Predictions of a model fitted to DFT for known or invented materials (not first-principles results):

## Bi<sub>2</sub>CdMgSe<sub>5</sub> in No. 107, (101) surface
ML-vdW-DF3-opt2 results
ionization energy: 5.35 eV